Machine-learning estimates, not calculations

| Compound | Space group | System | Functional | Remark | Result |
|---|---|---|---|---|---|
| SiC | F-43m | interstitially diffusing Ta [+5], 3C | ML-predicted HSE06 | - | kinetic barrier to long-range diffusion 3.12 eV |
| monoclinic HfO2 | - | first-neighbour pair formed by substitutional P on the Hf site and the Lu-on-Hf substitution | ML-HSE06 | shallow levels aren't counted | transition level above valence band (+2/+1) 0.26 eV |